Ca4Au3In [R-3m], (11-20) surface by an ML model of the study of adsorption in HSE06 (starting from r2SCAN's structures) → adsorption energy of S by HSE06 -2.18 eV
RhPtCo<sub>2</sub>(100) surface [#67] by ML-RPBE → adsorption energy of O by RPBE 0.50 eV
Ru<sub>2</sub>MgPt<sub>2</sub>Ag<sub>2</sub>(001) surface [#139] by ML-r²SCAN → adsorption energy of F by r2SCAN 0.04 eV
Heusler LiNi<sub>2</sub>Sn(110) surface by an ML model of the study of adsorption in HSE06+D4 (starting from r2SCAN's structures) → adsorption energy of CO by HSE06+D4 -2.12 eV
CaNi6Si4 [P-6m2], (20-21) surface by ML-RPBE → adsorption energy of O by RPBE -0.92 eV
BeS(331) surface [#216] by ML-RPBE → adsorption energy of N by RPBE 1.98 eV
Ba<sub>6</sub>ZnIn(103) surface [#139] by ML-BEEF-vdW, on RPBE's structures → adsorption energy of CH3 by BEEF-vdW 0.39 eV
Ba7Nb2CrFe41Ge [Amm2], (130) surface by ML-RPBE → adsorption energy of CH3 by RPBE 0.31 eV
Sn<sub>2</sub>CoOsAl<sub>4</sub>(100) surface [#11] by an ML model of the study of adsorption in HSE06+D4 (starting from r2SCAN's structures) → adsorption energy of S by HSE06+D4 -1.42 eV
Y<sub>2</sub>LaN<sub>3</sub>(10-12) surface [#164] by an ML model of the study of adsorption in HSE06 (starting from r2SCAN+rVV10's structures) → adsorption energy of CO by HSE06 -1.40 eV
Th<sub>3</sub>P<sub>2</sub>S(21-30) surface [#194] by ML-RPBE → adsorption energy of C by RPBE 2.09 eV
Cr<sub>16</sub>CuGe<sub>4</sub>C<sub>8</sub>Se<sub>8</sub>(001) surface [#121] by an ML model of the study of adsorption in HSE06+D4 (starting from r2SCAN's structures) → adsorption energy of O by HSE06+D4 1.92 eV
Zn4Si [P4/mmm], (001) surface by ML-BEEF-vdW, on RPBE's structures → adsorption energy of OH by BEEF-vdW -0.12 eV
ZrScPd(001) surface [#38] by an ML model of the study of adsorption in HSE06 (starting from r2SCAN's structures) → adsorption energy of H by HSE06 -1.17 eV
Sc<sub>4</sub>AsTe<sub>3</sub>(301) surface [#139] by ML-RPBE → adsorption energy of N by RPBE -0.10 eV
In<sub>2</sub>SnO<sub>5</sub>(20-21) surface [#194] by an ML model of the study of adsorption in HSE06 (starting from r2SCAN's structures) → adsorption energy of H by HSE06 -0.87 eV
Ta3Te2 [P-3m1], (10-10) surface by ML-RPBE → adsorption energy of H2O by RPBE -0.36 eV
Hf<sub>9</sub>Ni<sub>4</sub>Pd<sub>8</sub>Au<sub>6</sub>(11-21) surface [#189] by ML-RPBE → adsorption energy of N by RPBE -1.17 eV
TiNiB<sub>2</sub>(150) surface [#63] by an ML model of the study of adsorption in HSE06+D4 (starting from r2SCAN+rVV10's structures) → adsorption energy of CO by HSE06+D4 -2.05 eV
HfCrCN(10-14) surface [#160] by ML-RPBE → adsorption energy of H by RPBE -0.33 eV
HfPt6Pb [P4/mmm], (102) surface by ML-RPBE → adsorption energy of H by RPBE -0.56 eV
NiBeTe<sub>2</sub>(112) surface [#115] by ML-r²SCAN → adsorption energy of CO by r2SCAN -1.38 eV
TiO<sub>2</sub>(111) surface [#225] by ML-r²SCAN → adsorption energy of C by r2SCAN 4.65 eV
Mn<sub>5</sub>Ir<sub>5</sub>Mg<sub>2</sub>(001) surface [#12] by ML-RPBE → adsorption energy of O by RPBE -0.45 eV